Properties predicted by machine learning for known or invented materials (not calculations)

ML-r2SCAN with hybrid band edges gives amorphous La0.7Si0.3O1N0.43 on GaN (remark: a learned potential made the glass; this method failed a lab check) an electron injection barrier of 1.5 eV.